Note: every value here is a machine-learned estimate of the named method's result; none was calculated or measured. Some random noise has been added.

If you need the best-site segregation energy for B at a site normally held by Si in the interfacial region of Ir₂Si/Si(111) (remark: an idealized interface), ML-r2SCAN gives -1.1 eV.
Going by ML-r2SCAN, the dopant segregation energy (best interface site relative to the semiconductor interior, negative if the interface is preferred) for one Bi atom in place of a host Si atom at the junction of HfSi₂ and SiGe(001) (remark: an idealized interface) should be about -1.14 eV.
The ML-r2SCAN result for the bulk-to-interface transfer energy (dopant energy at the best interface site minus that in the semiconductor) of an extra S atom between lattice sites at the interface between Pt₂Ge and Si(001) (remark: an idealized interface) is -2.5 eV.
What does ML-r2SCAN give for the bulk-to-interface segregation energy of the Na_i defect at the plane of contact between V₄As₃ and Si(111) (remark: an idealized interface)? -1.3 eV.
At the ML-r2SCAN level, the best-site segregation energy (interface minus semiconductor interior) for the CuAl₂/Si(001) interface with the Cl interstitial (remark: an idealized interface) is about -4.0 eV.
With the ML-r2SCAN functional, the best-site segregation energy (interface minus semiconductor interior) for C on a host lattice site at the interface of YC₂ on Ge(111) (remark: an idealized interface) works out to -1.1 eV.
For the Cl_i defect at the Si(110) face beneath a layer of Ti₂Cu₃ (relaxed from COD 1525232) (remark: an idealized interface), the ML-r2SCAN segregation energy (best interface site versus semiconductor bulk, negative values favour pile-up) is -4.0 eV.
When a single Ge atom replacing Si at the junction of Ta₅Si₃ and Si(111) (remark: an idealized interface) is treated with ML-r2SCAN, the best-site segregation energy is about 0.0 eV.
The predicted best-site segregation energy for the Bi-on-Si substitution at the interface between Gd₃Si₅ and Si(110) (remark: an idealized interface), using ML-r2SCAN, is -1.56 eV.
Result for the vanadium interstitial at the interface of Ni₂Ge (Co2Si type) on Si(110) (remark: an idealized interface), ML-r2SCAN level, dopant segregation energy (positive if the dopant prefers the semiconductor interior to every interface site): about -2.4 eV.
Estimated bulk-to-interface transfer energy (dopant energy at the best interface site minus that in the semiconductor) for the Mn interstitial in the interfacial region of TiIr₃ (relaxed from COD 1523588)/Si(001) (remark: an idealized interface) (ML-r2SCAN): -2.1 eV.
Within ML-r2SCAN, the bulk-to-interface transfer energy (dopant energy at the best interface site minus that in the semiconductor) for a single Te atom replacing Si at an interface site in the Sr/SiGe(001) stack (remark: an idealized interface) comes to -5.26 eV.
Modelling Li at an interstitial site at the interface that Si(110) forms with NiGe (remark: an idealized interface) with ML-r2SCAN, one finds that the best-site segregation energy (interface minus semiconductor interior) is -0.9 eV.
We consider an extra Zr atom between lattice sites at the plane of contact between Ir₂Si and Ge(111) (remark: an idealized interface), for which the ML-r2SCAN dopant segregation energy (best interface site relative to the semiconductor interior, negative if the interface is preferred) is -3.8 eV.
The value we adopt for the ML-r2SCAN best-site segregation energy (interface minus semiconductor interior) of the Ru interstitial at the boundary between Si(111) and a film of PtGe (MnP type) (remark: an idealized interface) is -2.08 eV.
